| Formula | Space group | Method | ε″ (interband, 1.25 eV) |
|---|---|---|---|
| Bi2CuSnSe5 | Cmc2_1 | ML-r2SCAN+rVV10 | 7.0 |